Estimates for ideal, clean interfaces

NiMnSb(111)/ZrSi(010) | surrogate r²SCAN+rVV10 | work of interfacial separation 2.7 J m⁻²
RuSi(100)/SnO2(100) | surrogate r²SCAN+rVV10 | work of interfacial separation 2 J m⁻²
Pd4S(110)/NbB(111) | surrogate r²SCAN+rVV10 | work of interfacial separation 4.7 J m⁻²
film of Cu(001) on C(0001) (graphite structure) | surrogate r²SCAN+rVV10 (remark: this method failed its lab check) | work of separation (WoS) 0.5 J m⁻²